Surrogate-model predictions

orthorhombic ZnSiN2(100)/cubic NaCl(100) interface; surrogate r2SCAN+rVV10; separation work 0.5 J/m²